Throughout this document, values are a machine-learned model's estimates of what the named functional would produce, not calculations or measurements. Some random noise has been added.

For Rh(111)/fluorite-type ThO2(111) with H at 1/3 monolayer coverage between film and substrate (remark: not checked against measurements), the film-substrate work of separation (including relaxation, with the impurity remaining on the surface where it is more stable) at the ML-estimated r2SCAN level of theory is 0.81 J/m2.
With the ML-estimated r2SCAN+rVV10 functional, the interfacial work of separation for TiAl(101) on HfO2(111) (baddeleyite structure) with S at 0.86 monolayer coverage trapped beneath the film (remark: this method failed a lab check: a work of adhesion's change between two substrates) works out to about 0.3 J/m2.
In ML-estimated r2SCAN, the relaxed separation energy per unit area associated with Tl(0001) on Pd2Si(0001) (Fe2P structure) with 4.8e14 atoms/cm² of S trapped beneath the film (remark: not checked against measurements) is about 1.0 J/m².
Method: ML-estimated HSE06; property: neutral-pair binding energy; structure: a pair of adjacent defects in SiGe, ordered as zinc blende (the real alloy is random) comprising one Sn atom in place of a host Ge atom and O substituting for Si; value: 1.1 eV.
The ML-estimated HSE06 number for the trapping energy (energy released when the neutral cluster binds one more neutral interstitial) of a single Al interstitial bound to a complex of one vacancy and two Mg on adjoining lattice sites in Si is about 3.01 eV.
Note that the ML-estimated HSE06 defect-pair binding energy for one Ba atom in place of a host Si atom and interstitial H on neighbouring sites in SiGe (F-43m) (remark: all defects neutral) is 2.1 eV.
ML-estimated HSE06 | the La_Si substitutional defect and Zn substituting for Ge in adjacent positions in the SiGe (F-43m) lattice | association energy (energy released on pairing, with all species neutral) | about 1.4 eV
Based on ML-estimated HSE06, the pair binding energy for a single Al interstitial next to a single S atom replacing O in zircon, ZrSiO4 (remark: all defects neutral) is estimated at -0.2 eV.
As for the V4As3 (relaxed from COD 1527137)/Si(111) heterointerface hosting Ge on the Si sublattice (remark: an idealized interface), the interface segregation energy (lowest-energy interface site minus semiconductor bulk site) with ML-estimated r2SCAN comes out at about 0.3 eV.
